formula  symmetry  functional  shear modulus G [GPa]
Sr3FeO  Pm-3m  ML-r²SCAN+rVV10  26.4
hexagonal lanthanum magnesium fluoride La$_{2}$MgF$_{3}$  P6$_{3}$/mmc, hexagonal  ML-DFT-r2SCAN  31.4
rhombohedral intermetallic Ba$_{3}$Sc$_{3}$Pd$_{4}$Rh$_{2}$  R3, rhombohedral  ML-DFT-r2SCAN  19.0
CaYN4  I222  ML-DFT-r2SCAN  43.6
tetragonal intermetallic Sr$_{2}$La$_{8}$PtAu  I4/mmm, tetragonal  ML-DFT-r2SCAN  14.5
cubic Li$_{3}$As$_{5}$O$_{14}$  Pm$\bar{3}$m, cubic  ML-r²SCAN+rVV10  129
tetragonal LaAs$_{3}$Ni$_{4}$O$_{12}$  I$\bar{4}$m2, tetragonal  ML-r²SCAN+U  57
tetragonal Ga$_{13}$Zn$_{2}$Sc$_{2}$Ba$_{15}$Si$_{6}$  P4/mmm, tetragonal  ML-DFT-r2SCAN  23.4
Mg3IrBi  #51  ML-DFT-r2SCAN  20.3
orthorhombic intermetallic LaIrAl  Pnma, orthorhombic  ML-DFT-r2SCAN  30.7
tetragonal Ba$_{4}$As$_{2}$Se  I$\bar{4}$2d, tetragonal  ML-r²SCAN+rVV10  20.4
cubic intermetallic AlRh$_{7}$  Fm$\bar{3}$m, cubic  ML-DFT-r2SCAN  142
monoclinic scandium zirconium cobalt silicide ScZrCoSi$_{2}$  C2/m, monoclinic  ML-DFT-r2SCAN  95
hexagonal zinc scandium selenide ZnSc$_{2}$Se$_{4}$  P6$_{3}$mc, hexagonal  ML-DFT-r2SCAN  30.2
rhombohedral lithium titanium vanadium oxide Li$_{2}$TiV$_{3}$O$_{8}$  R$\bar{3}$m, rhombohedral  ML-r²SCAN+rVV10  67
monoclinic strontium copper nickel fluoride SrCuNiF$_{6}$  C2, monoclinic  ML-r²SCAN+U  24.2